To the reader: each result here is what a machine-learned model estimates the named functional would give, not a calculation or measurement. Some random noise has been added.

This section concerns a complex of As at a site normally held by Zr and Au substituting for Hf at nearest-neighbour separation in HfZrO4, whose neutral-state binding energy in ML-estimated HSE06 is 4.02 eV.
As for the Sr(111)/TaN-ended Ta2N(-12-11) (ε-Fe2N structure) interface with 4.9 B atoms per square nanometre (remark: this method has passed no lab check, and failed one on pairs that react), the relaxed separation work with ML-estimated r2SCAN+rVV10 comes out at about 2.6 J/m2.
For reference, the ML-estimated r2SCAN segregation energy (dopant energy at the best interface site minus that inside the semiconductor) for the Ti5Ge3/SiGe(110) interface with a single P atom replacing Si (remark: an idealized interface) is -2.02 eV.
Our ML-estimated HSE06 estimate of the pairwise binding energy for Zr on the Ti sublattice in the first coordination shell of a single Be atom replacing Ti in tetragonal SrTiO3 (remark: all defects neutral) is 0.3 eV.
For a system consisting of one Ti atom in an interstitial position at the interface that Si(110) forms with PtGe2 (CaCl2 type) (remark: an idealized interface), the ML-estimated r2SCAN dopant segregation energy (best interface site relative to the semiconductor interior, negative if the interface is preferred) is -2.1 eV.
Turning to an interstitial C atom placed at the Sc5Pb3-on-Ge(001) interface (remark: an idealized interface), the ML-estimated r2SCAN segregation energy (final minus initial energy as the dopant leaves the semiconductor interior for the best interface site) amounts to -3.1 eV.
Method: ML-estimated HSE06; property: pair stabilization energy (energy saved by combining two neutral defects into a neutral complex); structure: substitutional Mn on the Si site directly beside F at a site normally held by C in 3C-SiC; value: 1.83 eV.
The ML-estimated r2SCAN number for the segregation energy per dopant atom of a substitutional Si atom at the interface between amorphous La2O3 and Ge(001) (remark: an idealized interface; a learned potential made the glass) is -2.4 eV.
Within ML-estimated r2SCAN, the impurity-modified work of separation for a layer of Cu(111) on a substrate of MgF2(110) (rutile structure) with 5.1 atoms/nm² of Mn sandwiched between them (remark: not checked against measurements) comes to 0.82 J/m2.
The ML-estimated r2SCAN number for the segregation energy of an extra Ni atom between lattice sites in the interfacial region of Mo3Ge/Ge(111) (remark: an idealized interface) is -1.1 eV.
ML-estimated r2SCAN | an interface holding Zr at a dose of 9.1e14 cm^-2 between Au(001) and C-ended tungsten carbide-type WC(0001) (remark: not checked against measurements) | relaxed work of separation (impurity left on the energetically preferred surface) | about 3.3 J/m²
For the C_Si substitutional defect at the Si(001) face beneath a layer of YSb (rock salt) (remark: an idealized interface), the ML-estimated r2SCAN bulk-to-interface transfer energy (dopant energy at the best interface site minus that in the semiconductor) is -0.7 eV.
In this work, the segregation energy (minimum dopant energy over interface sites minus its energy within the semiconductor) for S on the Si sublattice at the boundary between Si(111) and a film of ScZn12 (remark: an idealized interface) at the ML-estimated r2SCAN level is -1.43 eV.
